{"compound": "cubic Co3Pd intermetallic", "space_group": "Fm-3m", "system": "(110) slab", "method": "ML-r²SCAN", "tensile surface stress averaged over directions [N/m]": 1.96}
{"compound": "orthorhombic NiIr2 intermetallic", "space_group": "Pnnm", "system": "(221) slab", "method": "ML-r²SCAN", "tensile surface stress averaged over directions [N/m]": 3.59}
{"compound": "orthorhombic silver chromium platinum oxide AgCrPtO4", "space_group": "Imma", "system": "(110) slab", "method": "ML-r2SCAN+U", "tensile surface stress averaged over directions [N/m]": 0.66}
{"compound": "cubic gadolinium lanthanum oxide Gd3LaO", "space_group": "Pm-3m", "system": "(310) slab", "method": "ML-r²SCAN", "tensile surface stress averaged over directions [N/m]": 0.53}
{"compound": "orthorhombic bismuth gallium oxide BiGaO3", "space_group": "Pnma", "system": "(001) slab", "method": "ML-r2SCAN+U", "tensile surface stress averaged over directions [N/m]": 1.74}
{"compound": "monoclinic magnesium cadmium selenide Mg2CdSe3", "space_group": "Cc", "system": "(100) slab", "method": "ML-r2SCAN+rVV10", "tensile surface stress averaged over directions [N/m]": 0.06}
{"compound": "monoclinic europium rhenium oxide Eu3ReO6", "space_group": "P21/c", "system": "(102) slab", "method": "ML-r²SCAN", "tensile surface stress averaged over directions [N/m]": 0.91}
{"compound": "tetragonal CoCu8 intermetallic", "space_group": "I4/mmm", "system": "(301) slab", "method": "ML-r²SCAN", "tensile surface stress averaged over directions [N/m]": 1.84}